A fitted model's guesses for possibly hypothetical materials

1. monoclinic Zr3Fe2Se8 (zirconium iron selenide) (space group C2/m), iron antisite on the selenium site (Fe_Se): ML-r2SCAN+rVV10 with HSE06 band edges (remark: further charges may be stable) ε(+1/0) − E_v 0.7 eV
2. triclinic Mg3Ti4Ni3O14 (magnesium titanium nickel oxide) (space group P-1), oxygen self-interstitial (O_i): ML-hybrid DFT (HSE06) (remark: further charges may be stable) ε(+1/0) − E_v 1.0 eV
3. monoclinic BiIn2GaS6 (bismuth indium gallium sulfide) (space group P21/m), tin on the gallium site (Sn_Ga): ML-hybrid DFT (HSE06) (remark: further charges may be stable) ε(+1/0) − E_v 2.0 eV
4. rhombohedral ordered In1.5Ga0.5O3 (space group R-3), indium self-interstitial (In_i): ML-hybrid DFT (HSE06) (remark: further charges may be stable) ε(+1/0) − E_v 3.0 eV
5. tetragonal barium trisulfide (BaS3) (space group P-421m), phosphorus on the sulfur site (P_S): ML-hybrid DFT (HSE06) (remark: further charges may be stable) ε(+1/0) − E_v 0.5 eV
6. monoclinic dimagnesium tricarbide (Mg2C3) (space group C2/m), copper interstitial (Cu_i): ML-r2SCAN with HSE06 band edges (remark: further charges may be stable) ε(+1/0) − E_v 2.0 eV
7. rhombohedral K4ZnP2 (potassium zinc phosphide) (space group R-3m), sulfur on the phosphorus site (S_P): ML-r2SCAN+rVV10 with HSE06 band edges (remark: further charges may be stable) ε(+1/0) − E_v 1.5 eV
8. hexagonal trisilicon tetranitride (Si3N4) (space group P63/m), nitrogen monovacancy (V_N): ML-r2SCAN with HSE06 band edges (remark: further charges may be stable) ε(+1/0) − E_v 2.9 eV